| Crystal | Space group | Method | Limiting efficiency of a 0.5-micrometre-thick solar cell based on the direct absorption spectrum [%] |
|---|---|---|---|
| orthorhombic KMg(OCN)₃ | Pnma | ML-r2SCAN shifted to the HSE06 gap | 0.0 |
| trigonal Cd₃₀TiSe₃₂ | P-3m1 | ML-r2SCAN+rVV10 shifted to the HSE06 gap | 23.6 |
| FeSnPd2Se2O12 | C2/c | ML-r2SCAN+U shifted to the HSE06 gap | 21.8 |
| N12H17IO2 | P-1 | ML-r2SCAN+rVV10 shifted to the HSE06 gap | 0.0 |
| tetragonal MgBaZnN₂ | I4mm | ML-r2SCAN shifted to the HSE06 gap | 18.9 |
| Zr15TiO32 | P1 | ML-r2SCAN shifted to the HSE06 gap | 0.0 |
| tetragonal Sr₂₄B₇N₂₃ | P4mm | ML-r2SCAN shifted to the HSE06 gap | 15.1 |
| orthorhombic LaCuSe₂ | Pnma | ML-r2SCAN shifted to the HSE06 gap | 13.9 |
| tetragonal KCeTa₂O₇ | P4/mmm | ML-r2SCAN+U shifted to the HSE06 gap | 1.8 |
| monoclinic Tm₃GaCu₃Pb₂S₉ | Cc | ML-r2SCAN shifted to the HSE06 gap | 16.5 |
| PbGdFeTiO6 | P21 | ML-r2SCAN shifted to the HSE06 gap | 3.1 |
| orthorhombic C₃₂H₄₀Bi₂S₂ | Cmcm | ML-r2SCAN+rVV10 shifted to the HSE06 gap | 3.5 |
| LaSb3F12 | P21/m | ML-r2SCAN shifted to the HSE06 gap | 0.0 |
| triclinic B₆H₁₅Cl₃N₃P₃ | P-1 | ML-r2SCAN+rVV10 shifted to the HSE06 gap | 0.0 |
| triclinic B₁₁O₁₅N | P1 | ML-r2SCAN shifted to the HSE06 gap | 0.0 |
| triclinic ZnCr₄Mo₃F₂₇ | P1 | ML-r2SCAN+U shifted to the HSE06 gap | 9.5 |
| Rb2LiLuBr4Cl2 | P1 | ML-r2SCAN shifted to the HSE06 gap+SOC | 0.0 |
| C6Li6N4Ni | Pbcn | ML-r2SCAN+rVV10 shifted to the HSE06 gap | 0.5 |
| SrZn3S4 | Pmn21 | ML-r2SCAN shifted to the HSE06 gap | 1.6 |
| orthorhombic Cu₂SiTeSe₂ | Imm2 | ML-r2SCAN shifted to the HSE06 gap | 25.2 |
| trigonal BaThPuO₆ | P-31c | ML-r2SCAN shifted to the HSE06 gap | 2.3 |
| monoclinic Ba₃Sr₂S₅ | C2 | ML-r2SCAN shifted to the HSE06 gap+SOC | 2.1 |
| triclinic C₁₈H₁₂SiN₆S₄ | P-1 | ML-r2SCAN+rVV10 shifted to the HSE06 gap | 10.5 |
| Al9S8 | P1 | ML-r2SCAN shifted to the HSE06 gap | 15.3 |
| trigonal KLiTcBr₆ | P-31c | ML-r2SCAN+rVV10 shifted to the HSE06 gap | 6.1 |
| monoclinic sodium tetrafluoroferrate | C2/c | ML-r2SCAN+U shifted to the HSE06 gap | 0.0 |
| cubic Zn₂CdIn₁₈PoMo₃O₄₂ | Fm-3m | ML-r2SCAN shifted to the HSE06 gap | 7.6 |
| monoclinic PrCuS₂ | P2₁/c | ML-r2SCAN shifted to the HSE06 gap | 19.3 |
| triclinic Sb₂Mo₂PdO₁₁ | P-1 | ML-r2SCAN+rVV10 shifted to the HSE06 gap | 6.1 |
| triclinic Si₈H₁₄O₈ | P-1 | ML-r2SCAN+rVV10 shifted to the HSE06 gap | 0.0 |
| monoclinic C₁₄H₁₂Ga₂PbN₂O₄ | C2/c | ML-r2SCAN+rVV10 shifted to the HSE06 gap | 0.5 |
| cubic ruthenium disulfide | Pa-3 | ML-r2SCAN shifted to the HSE06 gap | 9.9 |